A fitted model's guesses for real and hypothetical materials:

Task: estimate the ML-HSE result for BaSn3O4 in R3m, no. 160.
Answer: ε∞ 5.19

Task: estimate the ML-r2SCAN+rVV10 result for a LaRu2(111)/NdGaO3(110) junction (remark: this method failed a lab check).
Answer: work of separation 2.32 J/m2

Task: estimate the ML-r²SCAN result for Pr2RuCd4 in P4/nmm, no. 129.
Answer: ΔHf -0.31 eV per atom

Q: What does ML-r2SCAN with HSE06's shift give for glassy Hf0.73Si0.27OxNy (N/(N+O) = 0.51) (remark: a learned potential made the glass; this method failed a lab check)?
A: The estimated Tauc gap is 3.54 eV.

Task: estimate the ML-HSE result for Ca7O(BO3)4 in Pban, no. 50.
Answer: estimated band gap 5.99 eV

Task: estimate the ML-r2SCAN+rVV10 with HSE06 band edges result for Cd(0001) on ZrO2(101) (tetragonal zirconia structure).
Answer: ΦBn 1.18 eV

Q: What does ML-r2SCAN+rVV10 with HSE06 band edges give for a SiO2(100) (I-42d)/NiSi3P4(100) junction?
A: The valence band step from NiSi3P4 to SiO2 is -4.50 eV.

Task: estimate the ML-r2SCAN+rVV10 result for a LaRh2(110)/BeSe(110) junction (remark: this method failed a lab check).
Answer: work of separation 1.56 J/m2

Q: What does ML-r²SCAN give for Ba2SrIn18Sn15 in Imm2, no. 44?
A: The ΔHf is -0.15 eV per atom.

Task: estimate the ML-HSE06 with spin–orbit coupling result for Zn0.0625Cd0.9375Te/CdTe on CdTe(110) (remark: this method failed a lab check).
Answer: conduction band step from Zn0.0625Cd0.9375Te to CdTe 0.00 eV

Task: estimate the ML-r2SCAN on a learned potential's paths result for Pd hopping between interstitial positions in Zn3AgPd in R3, no. 146 (path: the easiest).
Answer: E_mig 0.44 eV

Q: What does ML-r²SCAN give for the Cr2Co5Ag(113) surface in P4/mmm, no. 123?
A: The vacuum work function is 4.54 eV.

Q: What does ML-r²SCAN give for CsRb2CuC4 in P21?
A: The shear modulus μ is 8.5 GPa.

Q: What does ML-HSE give for interstitial H in Li3CaLuSiN4 in P21/m (remark: further charges may be stable)?
A: The acceptor level (0/−) above Ev is 2.54 eV.

Q: What does ML-r2SCAN and r2SCAN+rVV10 give for Ba2Hf3Se8 in C2/m, no. 12?
A: The ε∞ is 6.58.

Q: What does ML-r²SCAN give for PaCrO4F in C2/m, no. 12?
A: The ΔHf is -3.04 eV per atom.